ML estimates for real and hypothetical materials

With ML-HSE06, we obtain for the Al self-interstitial in tetragonal Al1 Ga1 Sb2 (P4̄m2, no. 115) (remark: further charges may be stable) a transition level ε(1+/0) measured from the VBM of 1.12 eV. With ML-r2SCAN+rVV10 with HSE06 band edges, we obtain for substitutional Al on the Mg site in orthorhombic As2 Ba2 Mg1 (Cmc2₁, no. 36) (remark: further charges may be stable) a transition level ε(1+/0) measured from the VBM of 1.46 eV. With ML-HSE06, we obtain for substitutional N on the S site in cubic Cd4 S1 Se3 (P4̄3m, no. 215) (remark: further charges may be stable) a transition level ε(1+/0) measured from the VBM of 0.09 eV. Calculations on a Te-on-Ag antisite defect in orthorhombic Ag3 Te4 V1 (Pmn2₁, no. 31) with ML-HSE06 (remark: further charges may be stable) yield a transition level ε(1+/0) measured from the VBM of 0.37 eV. With ML-r2SCAN with HSE06 band edges, we obtain for substitutional Zr on the In site in orthorhombic In1 La1 O3 (Pnma, no. 62) (remark: further charges may be stable) a transition level ε(1+/0) measured from the VBM of 4.36 eV. Calculations on an As vacancy in tetragonal As2 Ga1 In1 (P4̄m2, no. 115) with ML-HSE06 (remark: further charges may be stable) yield a transition level ε(1+/0) measured from the VBM of 0.70 eV. With ML-r2SCAN with HSE06 band edges, we obtain for the Ta self-interstitial in monoclinic N6 Ta3 Y1 (P2₁/m, no. 11) (remark: further charges may be stable) a transition level ε(1+/0) measured from the VBM of 1.32 eV. With ML-r2SCAN+rVV10 with HSE06 band edges, we obtain for substitutional Sm on the Be site in tetragonal Be3 Te5 (P4₂/nnm, no. 134) (remark: further charges may be stable; 4f levels left out) a transition level ε(1+/0) measured from the VBM of 0.99 eV. Calculations on an interstitial H atom in monoclinic Mo1 O3 (P2₁/m, no. 11) with ML-HSE06 (remark: further charges may be stable) yield a transition level ε(1+/0) measured from the VBM of 2.44 eV. Calculations on N on O's site in Cd6TiO8 (Fm-3m) with ML-HSE06 (remark: further charges may be stable) yield a transition level ε(1+/0) measured from the VBM of 0.75 eV. With ML-HSE06, we obtain for substitutional Y on the Cd site in monoclinic Ag2 Cd1 S1 Se3 Sn1 (Cm, no. 8) (remark: further charges may be stable) a transition level ε(1+/0) measured from the VBM of 0.84 eV. With ML-r2SCAN with HSE06 band edges, we obtain for a Mg vacancy in tetragonal Mg1 Mo1 O4 (I4₁/a, no. 88) (remark: further charges may be stable) a transition level ε(1+/0) measured from the VBM of 1.27 eV.